Rough figures, taken from calculations and perturbed at random

formula; symmetry; case; functional; remark; result
W; -; N(i), bcc; approximate r2SCAN; -; energy barrier for diffusion (excluding formation) (in all three dimensions) 1.06 eV
bulk hexagonal BN; -; interstitial C atom in the -2 charge state; approximate r2SCAN; -; long-range migration barrier (within the (0 0 1) plane) 0.46 eV
zinc-blende GaP; -; N substituting for P with a vacant P site as its nearest neighbour; approximate HSE06; "N_P–v_P can rearrange into a lower defect; v_P can rearrange into a lower defect"; neutral binding energy 0.22 eV
α-quartz SiO2; P3221; H_i interstitial beside a vacant Si site; approximate HSE06; v_Si–H_i(-1) may not be converged; thermodynamic -1/-2 level above the valence band 4.44 eV
crystalline InGaZnO4, with Ga and Zn ordered in rows; -; lithium substituting for zinc beside fluorine at an oxygen site; approximate HSE06; -; position of the +2/+1 level above the VBM -0.02 eV
bixbyite In2O3; Ia-3; complex of substitutional C on the O sublattice and Ge in place of one In atom; approximate HSE06; -; binding energy of the neutral pair 0.95 eV
Hf0.5Zr0.5O2 in hafnia's polar orthorhombic form, with Hf and Zr in alternate (001) planes; -; La_Hf-La_Zr complex; approximate HSE06; -; reaction energy gain for La_Hf(-1) + La_Zr(-1) → La_Hf–La_Zr(-2) 0.25 eV
bulk 2H-MoS2; -; Ti_Mo substitutional defect directly beside Se occupying one S site; approximate HSE06; -; location of ε(0/-1) above the valence band edge 0.34 eV